All results below come from a machine-learned surrogate that estimates what the named method would give; none is a calculation or measurement. Some random noise has been added.

If estimated r²SCAN is used for Tl(0001)/Zr-terminated 211 MAX-type Zr2SnC(0001) with oxygen at 1.14 monolayer coverage between film and substrate (remark: not checked against measurements), the resulting interfacial work of separation is 0.3 J/m^2.
Estimated r²SCAN puts the separation energy per unit area (after relaxation, impurity kept on the side that minimizes the energy) for TiN(001)/CuAl2-type Ni2B(101) with 11.3 atoms/nm² of chlorine between film and substrate (remark: not checked against measurements) at 0.86 J/m^2.
At the estimated r²SCAN level, the relaxed interfacial work of separation for Rh(001) on TiO2(110) (rutile type) with 0.68 ML of sulfur where the two meet (remark: not checked against measurements) is 0.1 J/m^2.
We consider wurtzite-type GaN(11-20) covered first with boron at 1.00 monolayer coverage and then with La(001) (remark: not checked against measurements), for which the estimated r²SCAN work of separation (relaxed, with the impurity staying on whichever surface gives the lower energy) is 1.7 J/m^2.
What does estimated r²SCAN give for the relaxed work of separation (impurity left on the energetically preferred surface) of W(110) on CrB-type NbB(010) with an amount of chlorine equivalent to 1/2 ML where the two meet (remark: not checked against measurements)? 0.06 J/m^2.
Here the work of separation after relaxation for Sn(100)/ZrO2(110) (polar orthorhombic hafnia type) with 1.2e15 atoms/cm² of fluorine between film and substrate (remark: not checked against measurements) is given by estimated r²SCAN as 1.36 J/m^2.
Result for fluorite-type CaF2(111) coated with Ni(001), with boron at 2/3 monolayer coverage at the boundary (remark: this method failed a lab check: a work of adhesion's change between two substrates), estimated r2SCAN+rVV10 level, interfacial work of separation (both surfaces relaxed, impurity retained by the one that binds it more strongly): about 0.4 J/m^2.
For the work of separation for Zn(0001)/anti-CdI2-type Ta2C(01-12) with 1/4 ML of hydrogen between film and substrate (remark: not checked against measurements), the estimated r²SCAN value is 2.1 J/m^2.
